Machine-learning estimates, not calculations

Within ML-predicted DFT-HSE06, Hf incorporated on the Ga sublattice paired with Cl at an interstitial site in α-GaN (remark: shallow levels aren't counted) is found to have a double donor level (2+/1+) above E$_v$ of 1.8 eV. Within surrogate DFT-HSE06, Ga incorporated on the La sublattice paired with Ge incorporated on the La sublattice in hexagonal La$_2$O$_3$ [No. 164] (remark: shallow levels aren't counted) is found to have a transition level (1-/3-) above E$_v$ of 4.37 eV. F incorporated on the O sublattice paired with Fe at an interstitial site in monoclinic HfO$_2$ was studied in ML-predicted DFT-HSE06 (remark: shallow levels aren't counted), where its double donor level (2+/1+) above E$_v$ equals 3.28 eV. Within surrogate DFT-HSE06, Sc on C's site next to Zn on Si's site in 3C-SiC [F-43m] (remark: shallow levels aren't counted) is found to have a double donor level (2+/1+) above E$_v$ of 0.31 eV.